Machine-learning estimates (not calculations)

With ML-hybrid DFT (HSE06), we obtain for Sr-site Ir in SrMo₂O₇ (space group P1) (remark: further charges may be stable) a transition level above valence band (0/-1) of 3.26 eV. Calculations on interstitial O in magnesium indate (space group Fd-3m) with ML-r2SCAN with HSE06 band edges (remark: further charges may be stable) yield a transition level above valence band (0/-1) of 3.20 eV. With ML-r2SCAN with HSE06 band edges, we obtain for antisite Si on the Tb sublattice in Tb₃CuSiS₇ (space group P6₃) (remark: further charges may be stable; 4f levels left out) a transition level above valence band (0/-1) of 1.19 eV. Calculations on antisite Se on the Li sublattice in LiSnSe₂ (space group P-1) with ML-hybrid DFT (HSE06) (remark: further charges may be stable) yield a transition level above valence band (0/-1) of 1.05 eV.